Surrogate-model predictions

Task: estimate the ML-estimated HSE06 result for the V_O-C_i pair in α-quartz SiO2.
Answer: fixed-charge binding energy (q = -2) 1.44 eV

Task: estimate the ML-predicted HSE06 result for the Mo_Ga-Be_i pair in zinc-blende GaAs (F-43m).
Answer: binding energy (positive if they attract) (Fermi level at the conduction band's bottom) 0.87 eV

Task: estimate the estimated r2SCAN result for the -5 state of Zr-site Al with an adjacent Zr vacancy in tetragonal ZrO2.
Answer: rate-limiting migration barrier 2.46 eV

Q: What does ML-estimated HSE06 give for the La_Ga-N_O pair in β-Ga2O3?
A: The neutral-state association energy is -0.35 eV.

Task: estimate the ML-HSE06 result for the Fe_i defect adjacent to the Zr_Hf substitutional defect in polar orthorhombic HfO2 (Pca21).
Answer: pair binding energy at total charge -2 0.3 eV

Q: What does ML-HSE06 give for C substituting for Zn paired with a C_Zn substitution in wurtzite ZnO?
A: The binding energy (positive if they attract) (C_Zn(0) + C_Zn(+2) → C_Zn–C_Zn(+2)) is 2.34 eV.

Task: estimate the estimated r2SCAN result for vacancy-mediated Te_Ir (V_Ir partner) in fcc Ir.
Answer: kinetic barrier to long-range diffusion 2.43 eV

Task: estimate the ML-HSE06 result for Se at a Si site beside O on the C site in 4H-SiC (remark: shallow levels aren't counted).
Answer: thermodynamic charge transition level (+2/+1) from the valence band 2.09 eV

Q: What does ML-estimated HSE06 give for N on the O site next to substitutional Na on the Sc sublattice in cubic Sc2O3 (Ia-3)?
A: The binding energy (positive if they attract) (Fermi level at mid-gap) is -0.53 eV.

Task: estimate the surrogate r2SCAN result for the interstitial Bi atom carrying total charge +3 in cubic BN.
Answer: long-range migration barrier 3.81 eV

Q: What does ML-HSE06 give for Mo on Al's site next to a vacancy of Al in wurtzite AlN (P63mc) (remark: shallow levels aren't counted)?
A: The charge transition level (0/-1) below the conduction band minimum is 3.29 eV.

Task: estimate the estimated HSE06 result for a nearest-neighbor pair of an In_W substitution and a Ba_W substitution in 2H-WSe2.
Answer: association energy for Ba_W(-1) + In_W(-1) → Ba_W–In_W(-2) 0.49 eV

Task: estimate the estimated HSE06 result for P at a Si site beside a N atom occupying a Si site in zinc-blende SiGe (F-43m) (an ordered alloy).
Answer: neutral binding energy 0.93 eV

Q: What does ML-HSE06 give for the nearest-neighbour configuration of Sr on the Al sublattice and the Si-on-La substitution in rhombohedral LaAlO3 (remark: shallow levels aren't counted)?
A: The depth of the +4/+2 level below the CBM is 5.3 eV.

Q: What does ML-estimated HSE06 give for La on the Hf site paired with a Na_Zr substitution in HfZrO4 (Pc) (an ordered alloy)?
A: The charge-conserving binding energy for La_Hf(+1) + Na_Zr(+1) → La_Hf–Na_Zr(+2) is 0.79 eV.

Task: estimate the ML-predicted HSE06 result for a nearest-neighbor pair of a Li atom at an interstitial site and interstitial C in hexagonal La2O3 (P-3m1).
Answer: energy released by the reaction C_i(-2) + Li_i(-1) → C_i–Li_i(-3) 0.37 eV